Surrogate-model predictions

Q: What does surrogate r²SCAN+rVV10 give for γ′-Cu3Al(001)/hexagonal NdGa2(0001)?
A: The work of separation is 2.69 J/m2.

Task: estimate the surrogate r²SCAN+rVV10 result for bcc Li(110)/L12 HfIr3(111).
Answer: work of separation 2.84 J/m2

Task: estimate the surrogate r²SCAN+rVV10 result for monoclinic Pd5B2(100)/C15 LuIr2(110).
Answer: work of separation 3.94 J/m2

Q: What does surrogate r²SCAN+rVV10 give for cubic HfRu(110)/cubic YPt3(100)?
A: The work of separation is 4.98 J/m2.

Q: What does surrogate r²SCAN+rVV10 give for C15 PrMg2(111)/β-W(111)?
A: The work of separation is 3.53 J/m2.

Q: What does surrogate r²SCAN+rVV10 give for Pnnm CuSe2(010) on Pm-3m VRh3(100)?
A: The work of separation is 3.56 J/m2.

Task: estimate the surrogate r²SCAN+rVV10 result for the Cu3Au(111)/C-terminated W2C(110) interface (remark: this method has passed no lab check, and failed one on pairs that react).
Answer: work of separation 2.69 J/m2

Task: estimate the surrogate r²SCAN+rVV10 result for P6/mmm TaB2(0001) on Fm-3m Ag(111).
Answer: work of separation 3.3 J/m2

Task: estimate the surrogate r²SCAN+rVV10 result for rhombohedral Sb2Te3(0001)/paraelectric BaAl2O4(0001).
Answer: work of separation 0.42 J/m2

Q: What does surrogate r²SCAN+rVV10 give for rhombohedral Bi4Se3(0001)/tetragonal V8N(100)?
A: The work of separation is 2.94 J/m2.

Q: What does surrogate r²SCAN+rVV10 give for P63/mmc Lu(10-10) on C2/m Nb6C5(11-1)?
A: The work of separation is 4.15 J/m2.

Q: What does surrogate r²SCAN+rVV10 give for orthorhombic Cu2SnTe3(010)/C49 ZrSi2(010)?
A: The work of separation is 1.71 J/m2.

Q: What does surrogate r²SCAN+rVV10 give for rhombohedral InF3(01-12)/orthorhombic CsS(011)?
A: The work of separation is 0.53 J/m2.

Q: What does surrogate r²SCAN+rVV10 give for Cmcm NbB(001) on Pm-3m VTc(110)?
A: The work of separation is 4.77 J/m2.

Task: estimate the surrogate r²SCAN+rVV10 result for TaN(10-10) [P-6m2]/orthorhombic ZrPtGe(001).
Answer: work of separation 1.75 J/m2

Task: estimate the surrogate r²SCAN+rVV10 result for body-centered tetragonal In(110)/cubic ThN(100).
Answer: work of separation 1.49 J/m2

Task: estimate the surrogate r²SCAN+rVV10 result for hexagonal Hf5Si3(10-11)/bcc W(110).
Answer: work of separation 4.31 J/m2

Task: estimate the surrogate r²SCAN+rVV10 result for Fm-3m Pt(100) on P42/nmc Zn3P2(001) (remark: this method failed a lab check: work of separation).
Answer: work of separation 3.18 J/m2

Task: estimate the surrogate r²SCAN+rVV10 result for β-Mo2N(001)/kagome CoSn(10-10).
Answer: work of separation 2.91 J/m2

Q: What does surrogate r²SCAN+rVV10 give for cubic RbF(100)/PbFCl-type BaHBr(001)?
A: The work of separation is 0.2 J/m2.

Q: What does surrogate r²SCAN+rVV10 give for hexagonal TaB2(10-11)/C15 LuIr2(110)?
A: The work of separation is 3.99 J/m2.

Task: estimate the surrogate r²SCAN+rVV10 result for hexagonal MgTe(10-10)/trigonal CaCd2P2(10-11).
Answer: work of separation 0.63 J/m2

Task: estimate the surrogate r²SCAN+rVV10 result for orthorhombic SrSnO3(010)/cubic GaP(100).
Answer: work of separation 1.5 J/m2

Q: What does surrogate r²SCAN+rVV10 give for Pm-3m TmAu(110) on I4/mmm Na2HgO2(001) (remark: this method failed a lab check: work of separation)?
A: The work of separation is 1.26 J/m2.